Ga2AsSb(110) contacted by PdBi2 was studied in ML-r²SCAN with HSE06 band edges (remark: this method failed a lab check), where its n-type Schottky barrier equals 0.23 eV.
AlGaN2(10-10) contacted by ZrNi2Ga was studied in ML-r²SCAN with HSE06 band edges (remark: this method failed a lab check), where its n-type Schottky barrier equals 1.76 eV.
Ti2Cu3 on c-BN(110) was studied in ML-r²SCAN with HSE06 band edges (remark: this method failed a lab check), where its n-type Schottky barrier equals 3.22 eV.
Within ML-r²SCAN with HSE06 band edges, InAs(001) contacted by Nb2Se (remark: this method failed a lab check) is found to have an n-type Schottky barrier of -0.40 eV.